Estimates, from a fitted model

For each compound: ML-estimated bulk modulus K [GPa]; ML-estimated thermal conductivity [W/(m K)]; ML-estimated Debye temperature [kelvins]
Be22Tc is 144 43.2 1059
Sn4P0.1855As2.4645 is 51 16.1 227
O14Sr3Tl2V4 is 46.8 1.36 283
VCoC2O0.45N2.55F5 is 27.9 1.87 302
O8RuTaW2 [P42/mnm] is 228 4.21 455
B5Rh4 is 261 29.7 519
HLaSe is 73 3.11 313
FeSb10Ti3 is 81 3.34 286
Ga2LaP2 is 73 3.81 339
AlIr5Si is 297 12.5 298
Hf0.99Zr0.01 is 111 25.1 246
CoH2SeO5 is 47.5 2.29 359
H3NiRb is 28.1 15.1 257
BHfMo is 212 37.9 431
BaIn is 24.3 9.6 160
Mg2EuCl7 is 25.8 1.45 223
Mn23Pr6 [Fm-3m] is 73 3.33 277
IrNiO3 [Pnma] is 211 6.9 386
CoLaMo is 90 6.2 192
Al4In2O9 is 200 9.1 652
HAu is 59 10.5 160
Ga3Ho2LaO9 is 171 3.24 473
BEu4O4Si is 84 1.82 321
Ba2CaCu2Fe2O8 is 100 3.16 390